Approximate values from a learned model for possibly hypothetical materials:

When Ni5C3 (P4/mmm) is calculated with ML-r2SCAN, the cohesive energy is 5.43 eV atom⁻¹.

We ran ML-r2SCAN on orthorhombic Nd3Ag4Sn4 (Immm, orthorhombic) and found that its cohesive energy is 3.95 eV atom⁻¹.

When tetragonal Sr2La3ZnGaAs3Rh7 (P-4m2, tetragonal) is calculated with ML-r2SCAN, the cohesive energy is 4.78 eV atom⁻¹.

We ran ML-r2SCAN on La9Zn14In2Pd (Immm) and found that its cohesive energy is 2.95 eV atom⁻¹.

We ran ML-r2SCAN on Sr3Mg7Sn4Te3Mo4 (C2/m) and found that its cohesive energy is 3.33 eV atom⁻¹.

When rhombohedral LaNiCuGa (R3m, rhombohedral) is calculated with ML-r2SCAN, the cohesive energy is 4.24 eV atom⁻¹.

When tetragonal InTi4O4 (I-4m2, tetragonal) is calculated with ML-r2SCAN, the cohesive energy is 6.02 eV atom⁻¹.

We ran ML-r2SCAN on K2BeGe2O6 (Fdd2) and found that its cohesive energy is 4.86 eV atom⁻¹.

We ran ML-r2SCAN+rVV10 on C9H14At4Zn (P-1) and found that its cohesive energy is 4.02 eV atom⁻¹.

When Rb2ZrTe2S (C2/m) is calculated with ML-r2SCAN, the cohesive energy is 3.84 eV atom⁻¹.

We ran ML-r2SCAN on monoclinic PbTa2O6 (Pc, monoclinic) and found that its cohesive energy is 6.75 eV atom⁻¹.

When triclinic ZnHgPdSeF12 (P-1, triclinic) is calculated with ML-r2SCAN, the cohesive energy is 2.97 eV atom⁻¹.

We ran ML-r2SCAN on hexagonal TaCuAu (P-6m2, hexagonal) and found that its cohesive energy is 5.15 eV atom⁻¹.

When cubic Ta5Mo12C6N15 (P-43m, cubic) is calculated with ML-r2SCAN, the cohesive energy is 6.54 eV atom⁻¹.

When hexagonal TiSbS4 (P-62m, hexagonal) is calculated with ML-r2SCAN+rVV10, the cohesive energy is 4.14 eV atom⁻¹.

We ran ML-r2SCAN on NbVIr (P2/m) and found that its cohesive energy is 6.57 eV atom⁻¹.

We ran ML-r2SCAN on hexagonal ordered Hf0.6Ti0.4Ag2P2 (P-6m2, hexagonal) and found that its cohesive energy is 4.05 eV atom⁻¹.

When V2ZnPd5 (Amm2) is calculated with ML-r2SCAN, the cohesive energy is 4.23 eV atom⁻¹.

When monoclinic La7Sc4Ti2Zn2O28 (P2/c, monoclinic) is calculated with ML-r2SCAN, the cohesive energy is 6.23 eV atom⁻¹.

We ran ML-r2SCAN on In2HfTaN5 (Pna21) and found that its cohesive energy is 5.64 eV atom⁻¹.

When monoclinic Mg21Ni3P8 (Cm, monoclinic) is calculated with ML-r2SCAN+rVV10, the cohesive energy is 3.06 eV atom⁻¹.

We ran ML-r2SCAN on trigonal Zr3Tc2Cu (P-3m1, trigonal) and found that its cohesive energy is 5.95 eV atom⁻¹.

When triclinic Mg8In3 (P-1, triclinic) is calculated with ML-r2SCAN, the cohesive energy is 1.99 eV atom⁻¹.

We ran ML-r2SCAN+rVV10 on orthorhombic Sr3Sc2P4 (Pnma, orthorhombic) and found that its cohesive energy is 4.54 eV atom⁻¹.

We ran ML-r2SCAN on rhombohedral Sc3Zr9Pt9Au3Sb14As2 (R3, rhombohedral) and found that its cohesive energy is 5.08 eV atom⁻¹.

We ran ML-r2SCAN on tetragonal U2Si2Ni (I4/mmm, tetragonal) and found that its cohesive energy is 5.53 eV atom⁻¹.

We ran ML-r2SCAN on orthorhombic SrRuNi (Imma, orthorhombic) and found that its cohesive energy is 4.12 eV atom⁻¹.

We ran ML-r2SCAN on hexagonal YNi4Be (P-6m2, hexagonal) and found that its cohesive energy is 4.77 eV atom⁻¹.

We ran ML-r2SCAN on trigonal HfNbCP (P-3m1, trigonal) and found that its cohesive energy is 7.04 eV atom⁻¹.

We ran ML-r2SCAN on cubic Sr2Ca6IrSn (Fm-3m, cubic) and found that its cohesive energy is 2.92 eV atom⁻¹.

We ran ML-r2SCAN+rVV10 on monoclinic Na3TlBr6 (P21/c, monoclinic) and found that its cohesive energy is 2.73 eV atom⁻¹.

We ran ML-r2SCAN on orthorhombic Sr3Al3In2 (Cmcm, orthorhombic) and found that its cohesive energy is 3.01 eV atom⁻¹.